Surrogate-model predictions

The N_O-V_O pair in monoclinic HfO2 in P21/c was studied in surrogate HSE06, where its binding energy with the Fermi level at the host's own trapped hole's level equals -1.52 eV.
Within estimated HSE06, the nearest-neighbour pair of the In-on-C substitution and the H_i defect in cubic diamond (C) (remark: shallow levels aren't counted) is found to have a position of the +1/0 level above the VBM of 0.36 eV.
Within ML-predicted HSE06, the F_Si-Co_i complex in diamond cubic Si is found to have a binding energy of the +2 complex of 0.6 eV.
Within ML-estimated HSE06, Te_int carrying total charge +2 in SiO2 in P3221 (α-quartz) is found to have a migration energy of 0.63 eV.